crystal & symmetry & method & predicted electronic band gap [eV] \\
\hline
trigonal Sr$_3$Ni$_2$Cd$_2$Sb$_4$ & P3m1, No. 156 & ML-HSE06 hybrid DFT & 0.00 \\